Estimates for ideal, clean interfaces

P63/mmc V2GaC(10-10) on Fm-3m PtIn2(110) by estimated r2SCAN+rVV10 -> work of separation 1.59 J/m²
Co2Si(001)/WN(0001) by estimated r2SCAN+rVV10 -> work of separation 5.89 J/m²
Xe(111)/Sb2Te2Se(0001) by estimated r2SCAN+rVV10 -> work of separation 0.19 J/m²
Ba2ZnN2(001)/tetragonal GeO2(100) by estimated r2SCAN+rVV10 -> work of separation 0.97 J/m²
Ti2AlN(10-10)/Ru(0001) by estimated r2SCAN+rVV10 -> work of separation 2.93 J/m²
Fm-3m Pd(111) on I4/mmm TiAl3(101) by estimated r2SCAN+rVV10 -> work of separation 4.62 J/m²
NbIr(110)/Hf2S(0001) by estimated r2SCAN+rVV10 -> work of separation 4.79 J/m²
NbP(101)/Hf3Al3C5(0001) by estimated r2SCAN+rVV10 -> work of separation 2.98 J/m²
IrGe4(0001)/Zr(0001) by estimated r2SCAN+rVV10 -> work of separation 3.88 J/m²
Nb2O5(001)/RbSmO2(0001) by estimated r2SCAN+rVV10 -> work of separation 0.5 J/m²
HfTe2(0001)/LaOCl(001) by estimated r2SCAN+rVV10 (remark: this method failed a lab check: work of separation) -> work of separation 0.22 J/m²
YbHg(110)/V3Sb(100) by estimated r2SCAN+rVV10 -> work of separation 2.21 J/m²